Q: What does ML-r2SCAN+rVV10 and r2SCAN give for NaLi3H20C22N10O8 [P3m1, trigonal]?
A: The electron Fröhlich parameter α_e is 5.4.

Q: What does ML-r2SCAN+rVV10 and r2SCAN give for Rb2BaTe3 [Pna2_1, orthorhombic]?
A: The electron Fröhlich parameter α_e is 2.33.

Task: estimate the ML-r²SCAN result for potassium vanadium trioxide (KVO3) [C2/c, monoclinic].
Answer: electron Fröhlich parameter α_e 11.2

Q: What does ML-r²SCAN give for HoY2O4F [P4/mmm]?
A: The electron Fröhlich parameter α_e is 2.52.

Task: estimate the ML-r²SCAN result for KZn2(AlO3)Cl2 [R32, rhombohedral].
Answer: electron Fröhlich parameter α_e 2.99

Q: What does ML-r2SCAN+rVV10 and r2SCAN give for K3Ca2UTe6 [C2/m, monoclinic]?
A: The electron Fröhlich parameter α_e is 3.26.

Q: What does ML-r2SCAN+rVV10 and r2SCAN give for UTeS4 [P-1, triclinic]?
A: The electron Fröhlich parameter α_e is 2.38.

Q: What does ML-r²SCAN give for Ba4SrSi5O15 [P4/mmm, tetragonal]?
A: The electron Fröhlich parameter α_e is 3.05.

Q: What does ML-r²SCAN give for Na2O3 [Fdd2, orthorhombic]?
A: The electron Fröhlich parameter α_e is 5.3.

Q: What does ML-r2SCAN+rVV10 and r2SCAN give for LaCa3Bi3 [R-3, rhombohedral]?
A: The electron Fröhlich parameter α_e is 1.22.

Task: estimate the ML-r²SCAN result for Li3Al(GaO3)2 [P-1, triclinic].
Answer: electron Fröhlich parameter α_e 1.90

Task: estimate the ML-r²SCAN result for Na2In4O7 [C2/c, monoclinic].
Answer: electron Fröhlich parameter α_e 1.46

Task: estimate the ML-r²SCAN result for RbK2AuBi2 [Pnma, orthorhombic].
Answer: electron Fröhlich parameter α_e 0.86

Task: estimate the ML-r2SCAN+rVV10 and r2SCAN result for KDySiS4 [P2_12_12_1, orthorhombic].
Answer: electron Fröhlich parameter α_e 4.0

Task: estimate the ML-r²SCAN result for thallic bromide (TlBr3) [Pnma, orthorhombic].
Answer: electron Fröhlich parameter α_e 3.03

Task: estimate the ML-r²SCAN result for samarium zirconate (Sm2Zr2O7) [Pc, monoclinic].
Answer: electron Fröhlich parameter α_e 3.8

Task: estimate the ML-r²SCAN result for Ca3In2N4 [C2/c].
Answer: electron Fröhlich parameter α_e 0.76

Task: estimate the ML-r²SCAN result for ordered Sr0.5Ca1.5Ge [Pmc2_1, orthorhombic].
Answer: electron Fröhlich parameter α_e 0.55

Q: What does ML-r²SCAN give for MgZnTi2O6 [R3, rhombohedral]?
A: The electron Fröhlich parameter α_e is 4.7.

Q: What does ML-r2SCAN+rVV10 and r2SCAN give for Bi6Te6Se2S [R-3m, rhombohedral]?
A: The electron Fröhlich parameter α_e is 0.39.

Task: estimate the ML-r²SCAN result for BaBeGeO4 [Pna2_1, orthorhombic].
Answer: electron Fröhlich parameter α_e 2.61

Task: estimate the ML-r2SCAN+rVV10 and r2SCAN result for La3Ga3TeAsPSe5 [P-1, triclinic].
Answer: electron Fröhlich parameter α_e 1.03

Task: estimate the ML-r²SCAN result for Cu2ZnTiTeSe3 [Cm, monoclinic].
Answer: electron Fröhlich parameter α_e 0.40

Q: What does ML-r²SCAN give for NaSiAg2RuF10 [P4/n]?
A: The electron Fröhlich parameter α_e is 16.3.

Task: estimate the ML-r²SCAN result for CuSc2InS4 [R3m].
Answer: electron Fröhlich parameter α_e 1.50

Task: estimate the ML-r²SCAN result for Ca4N2S [Cmcm, orthorhombic].
Answer: electron Fröhlich parameter α_e 1.44

Task: estimate the ML-r²SCAN result for BaMg2CrN4 [Pmn2_1, orthorhombic].
Answer: electron Fröhlich parameter α_e 2.74

Q: What does ML-r²SCAN give for TiSn2S4 [P4_2/mbc, tetragonal]?
A: The electron Fröhlich parameter α_e is 1.71.

Q: What does ML-r2SCAN+rVV10 and r2SCAN give for CaSn3S4 [Pm, monoclinic]?
A: The electron Fröhlich parameter α_e is 0.63.

Task: estimate the ML-r²SCAN result for La2GeO4(CN2) [P-1, triclinic].
Answer: electron Fröhlich parameter α_e 4.6

Q: What does ML-r²SCAN give for SrBi2TiO6 [R3, rhombohedral]?
A: The electron Fröhlich parameter α_e is 3.64.

Q: What does ML-r2SCAN+rVV10 and r2SCAN give for Sr3Se2O [P-3m1]?
A: The electron Fröhlich parameter α_e is 1.98.